Surrogate-model predictions for known or invented materials:

Within ML-r²SCAN, rhombohedral CuMn3Sr2 (space group R-3m, no. 166) is found to have an imaginary part of the interband dielectric function at 1.5 eV of 19.5.
NASICON-type trilithium diindium tris(phosphate) (space group R-3, no. 148) was studied in ML-r²SCAN+U, where its phonon cutoff frequency equals 1200 cm⁻¹.
Within ML-r²SCAN+rVV10, monoclinic SSeSn4Te2 (space group P2/m, no. 10) is found to have a cohesive energy per atom with spin-orbit coupling (SOC) of 3.21 eV atom⁻¹.
Within ML-r²SCAN, trigonal PdRh3Y6 (space group P-3m1, no. 164) is found to have a C11 of 113 GPa.
tetragonal AgSe4Te4Y5 (space group P-42m, no. 111) was studied in ML-r²SCAN, where its r2SCAN gap without SOC equals 0.97 eV.
Within ML-r²SCAN, monoclinic O4PtSr2 (space group C2/c, no. 15) is found to have a phonon free energy at 200 K of 43.2 meV per atom.
hexagonal Fe11Ti6W2 (space group P-6m2, no. 187) was studied in ML-r²SCAN, where its J_s equals 0.805 T.
orthorhombic Ag2RhSr (space group Cmcm, no. 63) was studied in ML-r²SCAN+rVV10, where its resistivity–mean free path product along the best axis equals 15.7 ×10⁻¹⁶ Ω m².
rhombohedral In4Ni6Sm3Sn2Zr3 (space group R-3m, no. 166) was studied in ML-r²SCAN, where its C13 equals 67 GPa.
Within ML-r²SCAN+rVV10 with HSE06 band edges, Si3Ge(112) [diamond structure (110)] contacted by NbIr(100) (remark: this method failed a lab check) is found to have a Schottky barrier Φ_p of 0.35 eV.
Cs2KV3W3F21 (space group P-1) was studied in ML-r²SCAN+U, where its energy of the lowest non-ferromagnetic order relative to the ferromagnetic state equals -4 meV per magnetic atom.
Within ML-r²SCAN+rVV10, cubic F3MoTe4 (space group P-43m, no. 215) is found to have a universal anisotropic index of 4.8.
Within ML-r²SCAN+rVV10, Cr(110) bonded to Ti2N(111) (remark: this method failed a lab check) is found to have a contact angle θ of 86 °.
monoclinic Cs3F4KO2S (space group P21/m, no. 11) was studied in ML-r²SCAN, where its hole Fröhlich parameter α_h equals 21.8.
Within ML-r²SCAN, Gd2DyAg3Se6 (space group P-31m) (remark: 4f moments left out) is found to have a largest on-site spin moment (sphere-integrated) of 7.02 Bohr magnetons.
Within ML-r²SCAN+rVV10, rhombohedral AlAsP (space group R-3m, no. 166) is found to have an in-plane electron effective mass m*_ab of 0.33 m0.
Within ML-r²SCAN+U, orthorhombic AlLuS5Sr2 (space group Ima2, no. 46) (300 K) is found to have a frequency ω at which the normalized cumulative κ_L reaches 50% of 40.9 cm⁻¹.
Within ML-r²SCAN+SOC, orthorhombic yttrium oxide fluoride (space group Fddd, no. 70) is found to have a magnitude of the conduction-band spin splitting of 0.0 meV.
Hg2Zn3SeS4 (space group I-4m2) was studied in ML-r²SCAN+rVV10, where its CB1–CB2 separation equals 1.73 eV.
Within ML-r²SCAN+rVV10, triclinic scandium sesquisulfide (space group P-1, no. 2) is found to have a hole DOS mass m_dh of 1.02 m0.
orthorhombic CdCr2Se6Ti (space group Pmc21, no. 26) was studied in ML-r²SCAN+rVV10, where its energy of the lowest non-ferromagnetic order relative to the ferromagnetic state equals 2 meV per magnetic atom.
Within ML-r²SCAN+rVV10, Ti2AlN(10-10) with a NbP(001) overlayer is found to have a contact potential difference Φ(NbP) − Φ(Ti2AlN) of 0.19 eV.
the In0.375Al0.25Ga0.375As0.375Sb0.625/Al0.125Ga0.875As0.375Sb0.625 heterojunction, strained to InP (001) was studied in ML-HSE06+SOC, where its predicted band gap of Al0.125Ga0.875As0.375Sb0.625 equals 0.81 eV.
triclinic FeGeO8P2Sn (space group P-1, no. 2) was studied in ML-r²SCAN+U, where its CB1–CB2 separation within the CBM spin channel equals 0.08 eV.